# Output of a DFT surrogate for possibly hypothetical materials (not first-principles results)

ML-r2SCAN+U gives the (010) surface of ZrCu12Sn3O20 (P-1) an ionization potential (IP) of 5.98 eV.